Approximate values from a learned model for possibly hypothetical materials (not simulated directly).

crystal & space group & system & theory & result \\
\hline
triclinic VSb9O13F6 & P-1, #2 & - & ML-r2SCAN meta-GGA & reflectance below the gap 0.118 \\
orthorhombic Zr3Ir3Ga2Sn & Amm2, #38 & - & ML-r2SCAN meta-GGA & colour CIELAB (L*) 76.3 \\
orthorhombic ordered HfSi0.5Ge0.5 & Amm2, #38 & - & ML-r2SCAN meta-GGA & reflectance (550 nm) 49.1 % \\
rhombohedral La2Pd2Zn15 & R-3m, #166 & - & ML-r2SCAN meta-GGA & resistivity times mean free path along best axis 16.4 ×10⁻¹⁶ Ω m² \\
cubic ZnNi4Cu & F-43m, #216 & - & ML-r2SCAN meta-GGA & spin polarisation at Fermi level -49 % \\
cubic CaPt6AuC & F-43m, #216 & - & ML-r2SCAN meta-GGA & volume 16.0 Å³ per atom \\
trigonal TiBAs2 & P-3m1, #164 & - & ML-r2SCAN meta-GGA & elastic constant (C33) 203 GPa \\
cubic ordered W0.75Mo0.25Re & Im-3m, #229 & - & ML-r2SCAN meta-GGA & rms Fermi velocity 5.99 ×10⁵ m/s \\
monoclinic La2PtMg2 & C2/m, #12 & - & ML-r2SCAN meta-GGA & Young's modulus 47.2 GPa \\
triclinic RbSr2GdSn12O16 & P1, #1 & - & ML-r2SCAN meta-GGA & largest clamped film e31f 0.40 C/m² \\
GaBi2F6 & C2 & - & ML-r2SCAN+U & vibrational free energy (200 K) 13.4 meV/atom \\
cubic Rb2ThAt6 & Fm-3m, #225 & - & ML-r2SCAN+rVV10 shifted to the HSE06 gap & refractive index at 589 nm 2.21 \\
orthorhombic TlCuBeS2 & Cmme, #67 & - & ML-HSE06 hybrid DFT & estimated band gap with spin-orbit coupling 1.62 eV \\
I-4 Ni3P(101) on P63/mmc TiSe(10-10) & - & - & ML-r2SCAN+rVV10 & shortest distance across 2.23 Å \\
Ca9Zn8P3Pt3Au7 & F-43m & - & ML-r2SCAN meta-GGA & interband ε2 (3 eV) 9.8 \\
orthorhombic Sr2La3Cr3Ti2O15 & Cmmm, #65 & - & ML-r2SCAN+U & estimated gap slope with log volume 1.92 eV \\
monoclinic Cr8FePb2Se17S & P2_1, #4 & - & ML-r2SCAN meta-GGA & size of the spin polarisation at Fermi level 54.0 % \\
BaIn2SiS6 & P1 & - & ML-r2SCAN meta-GGA & size of hydrostatic d 8.08 pC/N \\
orthorhombic SrPd2Ga & Pnma, #62 & - & ML-r2SCAN meta-GGA & wavelength (dip in reflectance) 556 nm \\
tetragonal CaZn6Al2 & P4/mmm, #123 & - & ML-r2SCAN meta-GGA & elastic constant (C66) 27.8 GPa \\
orthorhombic Y3Cu2 & Cmc2_1, #36 & - & ML-r2SCAN+rVV10 & lowest plasmon 12.4 eV \\
tetragonal Ca5Cu2Au & I4/mcm, #140 & - & ML-r2SCAN meta-GGA & reflectance (450 nm) 61.5 % \\
tetragonal AgHg2GaSe4 & I-42m, #121 & (0 0 1) surface plane, from the bulk band edges & ML-r2SCAN meta-GGA & electron affinity 5.25 eV \\
orthorhombic MgAg14Sb & Amm2, #38 & - & ML-r2SCAN meta-GGA & states at Fermi level with spin-orbit coupling 0.262 per eV per atom \\
V4IrMo5 & P4/mmm & - & ML-r2SCAN meta-GGA & volume 14.4 Å³ per atom \\
trigonal TiMn5 & P-3m1, #164 & - & ML-r2SCAN+rVV10 & cohesive energy 3.75 eV/atom \\
orthorhombic Ti2Cu10Si6Hg3Au4 & Cmce, #64 & - & ML-optB86b-vdW & density 10.1 g/cm³ \\
hexagonal Ac2CuLiSb2 & P-6m2, #187 & - & ML-r2SCAN+rVV10 & mean interband ε2 from 800 to 2500 nm 7.2 \\
Mg2AuSn & P6/mmm & - & ML-r2SCAN meta-GGA & interband ε2 (1.5 eV) 28.1 \\
hexagonal Ti2IrAl3 & P6_3/mmc, #194 & - & ML-r2SCAN meta-GGA & sunlight absorbed by an opaque piece 43.6 % \\
La2Pt4Al3Sn & P-4m2 & - & ML-r2SCAN meta-GGA & lowest plasmon 13.5 eV \\
hexagonal Mg5Cr3O12Cl & P6_3, #173 & at 300 kelvin & ML-r2SCAN+U & lattice thermal diffusivity 1.19 mm²/s \\